Q: What does ML-DFT (r2SCAN) give for tetragonal Ir2FeMg (No. 123)?
A: The modulus of rigidity (G) is 108 GPa.